Estimates from a network trained on simulations for possibly hypothetical materials (not first-principles results):

The (21-30) face of hexagonal ZnSn [P6_3/mmc, hexagonal] was studied in ML-DFT-PBEsol, where its E_surf equals 0.68 J m-2.
The (10-11) face of hexagonal Os3B4 [P6_3/mmc, hexagonal] was studied in ML-DFT-PBEsol, where its E_surf equals 3.33 J m-2.
The (101) surface of AgIn4O3(OH)9 [P1] was studied in ML-r2SCAN+rVV10, where its E_surf equals 0.84 J m-2.
Within ML-DFT-r2SCAN, the (112) surface of Ca2MgMoS6 [I4/m] is found to have an E_surf of 0.41 J m-2.
Within ML-DFT-r2SCAN, the (11-20) face of rhombohedral Ir3Si2 [R-3c, rhombohedral] is found to have an E_surf of 1.99 J m-2.
The (401) face of orthorhombic K2ZnLa2S5 [C222_1, orthorhombic] was studied in ML-r2SCAN+rVV10, where its E_surf equals 0.62 J m-2.
Within ML-DFT-r2SCAN, the (100) face of tetragonal Na4Ag4In [P4/mbm, tetragonal] is found to have an E_surf of 0.46 J m-2.
The (0001) face of trigonal MgPdCu [P3m1, trigonal] was studied in ML-DFT-r2SCAN, where its E_surf equals 1.24 J m-2.
The (001) surface of ThTa5Ir4 [C2/m] was studied in ML-DFT-r2SCAN, where its E_surf equals 2.15 J m-2.
The (001) surface of Sc2CuSi4 [Cmcm] was studied in ML-DFT-r2SCAN, where its E_surf equals 1.39 J m-2.
Within ML-r2SCAN+U, the (211) face of olivine LiNiPO4 is found to have an E_surf of 1.07 J m-2.
The (114) surface of TiSiAs [I-4m2] was studied in ML-DFT-r2SCAN, where its E_surf equals 1.37 J m-2.
The (010) face of orthorhombic RbCa2AlSe4 [Pmn2_1, orthorhombic] was studied in ML-DFT-r2SCAN, where its E_surf equals 0.30 J m-2.
Within ML-DFT-r2SCAN, the (0001) surface of YBeSi [P63/mmc] is found to have an E_surf of 1.96 J m-2.
Within ML-DFT-r2SCAN, the (001) face of orthorhombic Au3SeF2 [Immm, orthorhombic] is found to have an E_surf of 0.16 J m-2.
The (100) face of tetragonal SmRhGe3 [I4mm, tetragonal] was studied in ML-DFT-r2SCAN, where its E_surf equals 0.98 J m-2.
The (100) face of orthorhombic Ga24Sn3Ge [Ama2, orthorhombic] was studied in ML-DFT-r2SCAN, where its E_surf equals 0.49 J m-2.
The (001) surface of Rb2PtO2 [I4/mmm] was studied in ML-DFT-r2SCAN, where its E_surf equals 0.25 J m-2.
Within ML-r2SCAN+U, the (110) face of tetragonal CrHfTaO6 [P4_2nm, tetragonal] is found to have an E_surf of 1.30 J m-2.
Within ML-DFT-r2SCAN, the (11-1) surface of Rh3Sn3Sb4 [P1] is found to have an E_surf of 0.90 J m-2.
The (11-22) surface of La10In3As3 [P-62m] was studied in ML-r2SCAN+rVV10, where its E_surf equals 0.97 J m-2.
The (21-30) face of trigonal LiCr2S6 [P-31m, trigonal] was studied in ML-r2SCAN+D4, where its E_surf equals 0.35 J m-2.
The (100) surface of PuTi2IrO8 [I4mm] was studied in ML-DFT-r2SCAN, where its E_surf equals 1.02 J m-2.
The (110) face of tetragonal MnNiSb4 [I4/mcm, tetragonal] was studied in ML-DFT-r2SCAN, where its E_surf equals 0.44 J m-2.
Within ML-DFT-r2SCAN, the (010) face of monoclinic La2Hf4Zn5Si6Ni9 [Cm, monoclinic] is found to have an E_surf of 1.84 J m-2.
The (112) surface of Tl3Pt5Ge [P4/nmm] was studied in ML-DFT-r2SCAN, where its E_surf equals 0.78 J m-2.
The (102) face of tetragonal CdBeTe2 [I-42d, tetragonal] was studied in ML-DFT-r2SCAN, where its E_surf equals 0.33 J m-2.
The (216) face of tetragonal Ti2PdSn [P4/mmm, tetragonal] was studied in ML-DFT-r2SCAN, where its E_surf equals 1.52 J m-2.
The (11-20) face of hexagonal Al5N4 [P6_3mc, hexagonal] was studied in ML-DFT-r2SCAN, where its E_surf equals 1.62 J m-2.
Within ML-r2SCAN+rVV10, the (321) face of cubic Y4SnBi3 [Pm-3m, cubic] is found to have an E_surf of 0.95 J m-2.
The (11-1) face of monoclinic AgZn2BiSe4 [Cm, monoclinic] was studied in ML-r2SCAN+rVV10, where its E_surf equals 0.43 J m-2.
The (20-1) surface of SPd3P2 [C2/m] was studied in ML-DFT-r2SCAN, where its E_surf equals 0.60 J m-2.